Machine-learning estimates, not calculations

When Be on Al's site next to Mo on Al's site in wurtzite AlN [P63mc] is calculated with estimated HSE06 (remark: shallow levels aren't counted), the (0/−) acceptor level above the valence band is 3.88 eV.

We ran surrogate HSE06 on a nearest-neighbor B$_\text{Ga}$–Be$_\text{Ga}$ pair in monoclinic gallium oxide (remark: shallow levels aren't counted) and found that its (+/0) donor level above the valence band is 0.78 eV.

When C on Si's site next to Zn on C's site in 4H-SiC [P63mc] is calculated with ML-HSE06 (remark: shallow levels aren't counted), the (2+/+) double donor level above the valence band is 0.14 eV.

We ran surrogate HSE06 on a nearest-neighbor La$_\text{Al}$–Te$_\text{O}$ pair in α-alumina [R$\bar{3}$c] and found that its binding energy E$_{b}$ for La$_\text{Al}$[0] + Te$_\text{O}$[2+] ⇌ (La$_\text{Al}$-Te$_\text{O}$)[2+] (positive means attraction) is 1.37 eV.

We ran ML-HSE06 on a nearest-neighbor Mg$_\text{Ti}$–Mo$_\text{Ti}$ pair in antiferrodistortive strontium titanate (remark: shallow levels aren't counted) and found that its (−/2−) double acceptor level above the valence band is 3.21 eV.

When a nearest-neighbor N$_\text{Te}$–V$_\text{Te}$ pair in CdTe (cadmium telluride) is calculated with ML-predicted HSE06, the binding energy E$_{b}$ for N$_\text{Te}$[−] + V$_\text{Te}$[2+] ⇌ (N$_\text{Te}$-V$_\text{Te}$)[+] (positive means attraction) is 0.67 eV.

We ran ML-r2SCAN on diffusion of interstitial Ga in α-quartz silica (charge state +3) and found that its migration barrier is 0.22 eV.

We ran ML-r2SCAN on diffusion of interstitial Ti in bixbyite indium oxide (charge state +3) and found that its migration barrier is 1.45 eV.

When a nearest-neighbor N$_\text{S}$–O$_\text{i}$ pair in molybdenite (molybdenum disulfide) [P6$_{3}$/mmc] is calculated with estimated HSE06, the binding energy E$_{b}$ for N$_\text{S}$[0] + O$_\text{i}$[0] ⇌ (N$_\text{S}$-O$_\text{i}$)[0] (positive means attraction) is 0.55 eV.

We ran ML-estimated HSE06 on a nearest-neighbor Li$_\text{B}$–Ni$_\text{B}$ pair in zinc-blende boron nitride and found that its binding energy E$_{b}$ for Li$_\text{B}$[2−] + Ni$_\text{B}$[2−] ⇌ (Li$_\text{B}$-Ni$_\text{B}$)[4−] (positive means attraction) is -1.69 eV.

We ran ML-HSE06 on a nearest-neighbor Mg$_\text{Hf}$–Mn$_\text{i}$ pair in monoclinic hafnium oxide and found that its binding energy E$_{b}$ for Mg$_\text{Hf}$[0] + Mn$_\text{i}$[3+] ⇌ (Mg$_\text{Hf}$-Mn$_\text{i}$)[3+] (positive means attraction) is 3.06 eV.

We ran estimated HSE06 on a nearest-neighbor Sn$_\text{Zr}$–Y$_\text{Zr}$ pair in monoclinic zirconia [P2$_{1}$/c] and found that its binding energy E$_{b}$ for Sn$_\text{Zr}$[0] + Y$_\text{Zr}$[0] ⇌ (Sn$_\text{Zr}$-Y$_\text{Zr}$)[0] (positive means attraction) is 0.29 eV.

When a defect pair of a Re substitutional on Zn and a K substitutional on Zn in InGaZnO4 (IGZO) [No. 10] (ordered alloy) is calculated with ML-predicted HSE06, the binding energy E$_{b}$ for K$_\text{Zn}$[−] + Re$_\text{Zn}$[2+] ⇌ (K$_\text{Zn}$-Re$_\text{Zn}$)[+] (positive means attraction) is 0.74 eV.

We ran estimated r2SCAN on diffusion of interstitial Mo in ZnTe (zinc telluride) (charge state +1) and found that its migration barrier is 0.93 eV.

When diffusion of interstitial Ge in orthorhombic disilicon dinitride oxide (charge state +1) is calculated with ML-r2SCAN, the migration barrier is 0.72 eV.

When P on O's site next to interstitial N in rutile GeO2 [P42/mnm] is calculated with estimated HSE06, the binding energy E$_{b}$ for Fermi energy at the valence band edge (positive means attraction) is -0.57 eV.

We ran ML-HSE06 on a nearest-neighbor Ag$_\text{Y}$–Na$_\text{i}$ pair in cubic yttrium oxide (remark: shallow levels aren't counted) and found that its (2+/+) double donor level above the valence band is 0.23 eV.

We ran ML-estimated HSE06 on P on Ge's site next to interstitial Li in diamond-cubic Ge [Fd-3m] and found that its binding energy E$_{b}$ for P$_\text{Ge}$[+] + Li$_\text{i}$[+] ⇌ (P$_\text{Ge}$-Li$_\text{i}$)[2+] (positive means attraction) is -0.38 eV.

We ran ML-HSE06 on a nearest-neighbor Hf$_\text{Ga}$–V$_\text{N}$ pair in GaN (gallium nitride) and found that its binding energy E$_{b}$ for Hf$_\text{Ga}$[+] + V$_\text{N}$[0] ⇌ (Hf$_\text{Ga}$-V$_\text{N}$)[+] (positive means attraction) is 0.38 eV.

When a nearest-neighbor Mn$_\text{i}$–Mn$_\text{i}$ pair in Si (silicon) is calculated with ML-predicted HSE06 (remark: shallow levels aren't counted), the (+/0) donor level above the valence band is 0.87 eV.

We ran ML-HSE06 on a nearest-neighbor In$_\text{Zr}$–Sr$_\text{Zr}$ pair in HfZrO$_{4}$ (HZO) [Pc] (ordered mixed crystal) (remark: shallow levels aren't counted) and found that its (2+/+) double donor level above the valence band is 0.39 eV.

We ran estimated HSE06 on a nearest-neighbor Sc$_\text{La}$–F$_\text{i}$ pair in rhombohedral perovskite lanthanum aluminate and found that its binding energy E$_{b}$ for neutral defects (positive means attraction) is 0.4 eV.

When La on Mg's site next to Mn on Mg's site in MgO [Fm-3m] is calculated with estimated HSE06, the binding energy E$_{b}$ for La$_\text{Mg}$[+] + Mn$_\text{Mg}$[+] ⇌ (La$_\text{Mg}$-Mn$_\text{Mg}$)[2+] (positive means attraction) is -0.22 eV.

When diffusion of interstitial Ar in zircon-type hafnium silicate (charge state 0) is calculated with surrogate HSE06, the migration barrier is 0.18 eV.

When As on In's site next to Sb on In's site in zinc-blende InP [F-43m] is calculated with ML-predicted HSE06, the binding energy E$_{b}$ for Fermi energy at the conduction band edge (positive means attraction) is 0.3 eV.

When a nearest-neighbor Sn$_\text{Si}$–H$_\text{i}$ pair in beta-silicon nitride is calculated with surrogate HSE06 (remark: shallow levels aren't counted), the (−/3−) transition level above the valence band is 5.14 eV.

We ran ML-estimated HSE06 on a nearest-neighbor Ta$_\text{In}$–H$_\text{i}$ pair in CuAu-I ordered As$_{2}$GaIn [P$\bar{4}$m2] (ordered mixed crystal) and found that its binding energy E$_{b}$ for neutral defects (positive means attraction) is 0.36 eV.

We ran estimated HSE06 on a nearest-neighbor N$_\text{O}$–Ta$_\text{La}$ pair in hexagonal lanthanum oxide [P$\bar{3}$m1] (remark: shallow levels aren't counted) and found that its (6+/5+) transition level above the valence band is 1.41 eV.

When a nearest-neighbor Ca$_\text{Zn}$–Fe$_\text{Zn}$ pair in cubic zinc sulfide is calculated with ML-predicted HSE06, the binding energy E$_{b}$ for neutral defects (positive means attraction) is 0.12 eV.

When a nearest-neighbor F$_\text{S}$–P$_\text{S}$ pair in 2H-tungsten disulfide is calculated with surrogate HSE06 (remark: shallow levels aren't counted), the (0/−) acceptor level above the valence band is 1.17 eV.